Estimated by a model fitted to DFT

We ran surrogate HSE on As on O's site next to Ca on Hf's site in monoclinic HfO2 [P21/c] (remark: shallow levels aren't counted) and found that its transition level above valence band (+5/+3) is 1.14 eV. When Na on the Ga site next to Cr at an interstitial site in beta-Ga2O3 is calculated with estimated HSE (remark: shallow levels aren't counted), the transition level above valence band (+3/+2) is 0.28 eV. When In on the Zr site next to Si on the Zr site in baddeleyite (O2Zr) is calculated with ML-estimated HSE (remark: shallow levels aren't counted), the transition level above valence band (0/-1) is 0.98 eV. When Al on Si's site next to Cu on Si's site in alpha-quartz SiO2 [P3221] is calculated with surrogate HSE (remark: shallow levels aren't counted), the transition level above valence band (-2/-3) is 4.53 eV.